Estimates, from a fitted model

Columns: ML-estimated Debye temperature Θ_D [K]; ML-estimated bulk modulus [GPa]
La0.9Pr0.1 = 140 27.7
LuV6Sb6 = 300 91
Zr6Mn6Cl = 340 117
MgZr2Al2 = 430 93
Ti2AsC = 570 177
Al3CrPd7 = 300 168
Ni0.4Fe0.6BiO = 190 65
TiW5C6 = 660 381
Mg(FeSn)6 = 340 109
Mg2.99Y0.01Sb1.76Bi0.24 = 220 40.9
Ni4Rh3Se16 = 270 89
HoOs2 = 270 225
Co11Os2 (I-43m) = 390 216
Eu2Sc2In2Te9 = 170 34.4
NdCoSb3 = 260 90
Al2Pr5Ru2.91Fe0.09 = 190 76